Surrogate-model predictions

| compound | space group | system | functional | result |
|---|---|---|---|---|
| 4H-SiC | - | Ti occupying one Si site and Se at a site normally held by C side by side | ML-HSE06 | binding energy evaluated at the valence band's top 0.73 eV |
| α-quartz SiO2 | P3221 | As on the O sublattice and S substituting for O on neighbouring sites | ML-predicted HSE06 | binding energy with the Fermi level at mid-gap 0.67 eV |
| monoclinic ZrO2 | - | Nb on Zr's site next to Re on Zr's site | estimated HSE06 | binding energy at E_F = the host's own trapped hole's level -0.29 eV |
| monoclinic HfO2 | - | complex of an extra, interstitial Cu atom and a Li atom at an interstitial site | estimated HSE06 | binding energy (positive if they attract) (Cu_i(-1) + Li_i(-1) → Cu_i–Li_i(-2)) 0.32 eV |